The numbers that follow are not calculations or measurements: all are machine-learned estimates of what the specified method would give. Some random noise has been added.

The bulk-to-interface transfer energy (dopant energy at the best interface site minus that in the semiconductor) for the Cu/Si(111) interface with a single tellurium atom replacing Si (remark: an idealized interface), according to surrogate r2SCAN meta-GGA, is -1.2 eV.
[surrogate r2SCAN meta-GGA] The interface segregation energy for the silver interstitial at the Si(100) face beneath a layer of a-HfSiO4 (remark: an idealized interface; a learned potential made the glass) is -0.7 eV.
Evaluating the dopant segregation energy (positive if the dopant prefers the semiconductor interior to every interface site) for the Pt/Ge(111) interface with aluminum at an interstitial site (remark: an idealized interface) with surrogate r2SCAN meta-GGA gives about -4.0 eV.
With the surrogate r2SCAN meta-GGA functional, the interface segregation energy for ZrGe2 on Si(100) with a single ruthenium interstitial at the interface (remark: an idealized interface) works out to -2.0 eV.
Property: segregation energy (best interface site versus semiconductor bulk, negative values favour pile-up); system: the Pd3Pb/SiGe(100) interface with one tin atom in place of a host Si atom (remark: an idealized interface); surrogate r2SCAN meta-GGA value: about -0.84 eV.
The surrogate r2SCAN meta-GGA segregation energy per atom (most stable interface position minus a position inside the semiconductor) for one chlorine atom in an interstitial position at the interface of VIr3 (relaxed from COD 1538096) on Ge(100) (remark: an idealized interface) is about -1.6 eV.
In surrogate r2SCAN meta-GGA, the bulk-to-interface segregation energy associated with the S_Si substitutional defect where ScSi meets SiGe(110) (remark: an idealized interface) is -3.8 eV.
In the surrogate r2SCAN meta-GGA description of a single phosphorus atom replacing Si at the ReSi/Si(111) interface (remark: an idealized interface), the interfacial segregation energy (energy at the preferred interface site, taking the semiconductor interior as zero) is about -0.90 eV.
Question: For one nickel atom in an interstitial position at an interface site in the TaS2/Si(100) stack (remark: an idealized interface), what is the segregation energy (final minus initial energy as the dopant leaves the semiconductor interior for the best interface site) in surrogate r2SCAN meta-GGA? Answer: about -1.22 eV.
Note on an interface between Sr5Ge3 and SiGe(100) containing the Fe_i defect (remark: an idealized interface): segregation energy (best interface site versus semiconductor bulk, negative values favour pile-up) with surrogate r2SCAN meta-GGA is -1.0 eV.
For interstitial chlorine at the Si(100) face beneath a layer of YGa6 (remark: an idealized interface), the surrogate r2SCAN meta-GGA interface segregation energy (lowest-energy interface site minus semiconductor bulk site) is -2.05 eV.
[surrogate r2SCAN meta-GGA] The segregation energy (best interface site versus semiconductor bulk, negative values favour pile-up) for the Er/SiGe(100) heterointerface hosting an interstitial oxygen atom (remark: an idealized interface) is -3.45 eV.
For reference, the surrogate r2SCAN meta-GGA interface segregation energy (referenced to the dopant inside the semiconductor, negative if the best interface site attracts it) for interstitial niobium in the interfacial region of Ag3Sn (relaxed from COD 9011118)/Si(100) (remark: an idealized interface) is -1.5 eV.
Question: For one nickel atom in an interstitial position at an interface site in the ErBi/Si(111) stack (remark: an idealized interface), what is the interfacial dopant segregation energy in surrogate r2SCAN meta-GGA? Answer: -1.5 eV.
According to surrogate r2SCAN meta-GGA, the interfacial dopant segregation energy for magnesium on a host lattice site at the interface that Si(110) forms with Sr (fcc) (remark: an idealized interface) equals -3.4 eV.
Surrogate r2SCAN meta-GGA | an interface between Mo3Ge and Ge(111) containing an extra ruthenium atom between lattice sites (remark: an idealized interface) | segregation energy | -2.4 eV
In surrogate r2SCAN meta-GGA, the segregation energy (dopant energy at the best interface site minus that inside the semiconductor) associated with a single arsenic atom replacing Si at the interface of a-Al0.6Si0.4O1.7 on Si(100) (remark: an idealized interface; a learned potential made the glass) is -0.3 eV.
Within surrogate r2SCAN meta-GGA, the segregation energy (best interface site versus semiconductor bulk, negative values favour pile-up) for a single chlorine interstitial at the interface of NiSi on SiGe(100) (remark: an idealized interface) comes to about -2.97 eV.
